Output of a DFT surrogate for known or invented materials:

According to ML-r²SCAN+rVV10, the CeBr2(001) surface (I4/mmm) has a vacuum work function of 4.04 eV.
According to ML-r2SCAN, HfZrSiAs4 (Imma) has an estimated band gap Eg of 0.00 eV.